MgRu8Ga23 [Cm] by ML-r2SCAN → cohesive energy of the solid 3.99 eV per atom